Learned estimates of DFT results for known or invented materials (not calculations)

Formula; Theory; Interface energy [J/m²]
V3Rh on Cd2SeTe(110); ML-DFT-r2SCAN; 1.24
Nb₂Se₃/Si (001) metal-semiconductor junction; ML-DFT-r2SCAN; 1.08
Pt3Sn on Si(110), with segregated Be; ML-DFT-r2SCAN; -1.01
MnSi on Cd2SeTe(110); ML-DFT-r2SCAN; 2.13
MgAu/6H-SiC (0001) metal-semiconductor junction; ML-DFT-r2SCAN; 1.89
V₃Pd/BeTe (001) metal-semiconductor junction; ML-DFT-r2SCAN; 1.12
LaIr₅/Ge (111) metal-semiconductor junction; ML-DFT-r2SCAN; -0.87
TiZn₃/Si (001) metal-semiconductor junction; ML-DFT-r2SCAN; 0.66
HfIr₃/BeTe (001) metal-semiconductor junction; ML-DFT-r2SCAN; 1.02
ZrIr₃/Si (001) metal-semiconductor junction, with interfacial Er; ML-DFT-r2SCAN; -0.64
ScPd₃/Si (111) metal-semiconductor junction, with interfacial Ge; ML-DFT-r2SCAN; 0.10
TiGa₃/Si (001) metal-semiconductor junction, with interfacial In; ML-DFT-r2SCAN; 1.15
ZrVSi on c-BN(001); ML-DFT-r2SCAN; 3.22
La₅Si₃/4H-SiC (0001) metal-semiconductor junction; ML-DFT-r2SCAN; 1.51
Rh₂P/α-Ga₂O₃ (0001) metal-semiconductor junction; ML-DFT-r2SCAN; 1.70
ZrGa₂/Ga₂AsSb (001) metal-semiconductor junction; ML-DFT-r2SCAN; 0.75